{"formula": "antimony trisulfide", "sg": "#2", "xc": "ML-r2SCAN+rVV10 shifted to the HSE06 gap", "refractive index at 589 nm": 2.9}
{"formula": "Pb₂Sn₃W(PO₄)₆", "sg": "#146", "xc": "ML-r2SCAN+U shifted to the HSE06 gap", "refractive index at 589 nm": 1.9}
{"formula": "Tm₂SnSe₄", "sg": "#166", "xc": "ML-r2SCAN+rVV10 shifted to the HSE06 gap", "refractive index at 589 nm": 3.4}
{"formula": "Cs₁₀Rb₂Na₃Tl₅Br₃₀", "sg": "#136", "xc": "ML-r2SCAN+rVV10 shifted to the HSE06 gap", "refractive index at 589 nm": 2.0}
{"formula": "Sr2CuAgP2", "sg": "P-6m2", "xc": "ML-r2SCAN shifted to the HSE06 gap", "refractive index at 589 nm": 3.9}
{"formula": "K₂SrGdSnF₁₁", "sg": "#39", "xc": "ML-r2SCAN shifted to the HSE06 gap", "refractive index at 589 nm": 1.5}
{"formula": "HfSc₄MnNi₂O₁₂", "sg": "#1", "xc": "ML-r2SCAN shifted to the HSE06 gap", "refractive index at 589 nm": 2.2}
{"formula": "LiBi₂AsO₆", "sg": "#146", "xc": "ML-r2SCAN shifted to the HSE06 gap with spin–orbit coupling", "refractive index at 589 nm": 2.4}